Predictions of a model fitted to DFT for real and hypothetical materials (not calculations)

When Sc₂Pd₅In (Pbam) is calculated with ML-r²SCAN, the electronic density of states at the Fermi level N(E_F) is 0.66 per eV per atom.
When Ge₄SbOs₅Pd₂ (R3̄m) is calculated with ML-r²SCAN, the electronic density of states at the Fermi level N(E_F) is 0.532 per eV per atom.